A fitted model's guesses for known or invented materials (not calculations):

ML-r²SCAN+rVV10 predicts that triclinic C12H10ClFN2O2 [#2] has a hole mass of 9.1 m_e.
ML-r²SCAN+rVV10 predicts that NbSb2(001) on AcOBr(001) (remark: this method failed a lab check) has a work of separation of 0.53 J/m².
ML-r²SCAN+rVV10 gives a film of Ca(111) on V-terminated V3Si(001) (remark: this method failed a lab check) a work of separation of 2.11 J/m².
ML-r2SCAN predicts that triclinic K8HfMo6S24 [#2] has an electron effective mass of 5.0 m_e.
ML-r²SCAN+rVV10 with HSE06 band edges predicts that a film of Fe(110) on Li3PO4(010) has an electron barrier of 3.86 eV.
ML-r²SCAN+rVV10 gives triclinic C12H18O2S [#2] an electron effective mass of 6.4 m_e.
ML-r2SCAN predicts that Mg2Co2Ge [P4/mbm] has a shear modulus of 49 GPa.
ML-r2SCAN gives the (101) surface plane of tetragonal CuHgBeGaTe4 [#82] a surface energy of 0.35 J/m2.